Compound & Symmetry & Case & Method & Remark & Result \\
\hline
MgTeO4 & I41/amd & - & ML-r2SCAN & - & modulus of elasticity in shear 45.8 GPa \\
Ca5LaAu6(010) surface & Cmmm & - & ML-r2SCAN & - & r2SCAN-calculated hydrogen adsorption energy ΔE_H -0.32 eV \\
tin selenide & Pnma & F dopant on a Se site & ML-HSE06 & further charges may be stable & (1+/0) level relative to the valence band maximum 1.00 eV \\
SrSc2Ge2O8 & Cm & - & ML-r2SCAN & - & static relative permittivity 12.9 \\
Cr3NbO6F2 & Immm & - & ML-HSE06 & - & predicted band gap 3.30 eV \\
Ga5As4P & C2221 & - & ML-r2SCAN & - & electron band mass 0.097 m₀ \\
Y11Al20VO48 & Cc & - & ML-r2SCAN & - & compression modulus 186 GPa \\
amorphous 22.7Al2O3·44.2TiO2·33.1WO3 & - & - & ML-r2SCAN+rVV10 & a learned potential made the glass & formation energy -2.88 eV atom⁻¹ \\
1T-TaS2/single-layer TiS3 contact & - & - & ML-r2SCAN+rVV10 with HSE06 band edges & this method failed a lab check & Ec − EF at the interface 0.59 eV \\
film of Sr3Ti on a-Al2O3 & - & - & ML-r2SCAN & a learned potential made the glass; this method failed a lab check & EWF 3.29 eV \\
Ca2LaYB4O12 & C2 & - & ML-r2SCAN+rVV10 & - & modulus of elasticity in shear 38.1 GPa \\
Pca21 PtGeSe(010)/I41/amd Mg2AsF(001) stack & - & - & ML-r2SCAN+rVV10 with HSE06 band edges & - & Ev(PtGeSe) - Ev(Mg2AsF) 0.04 eV \\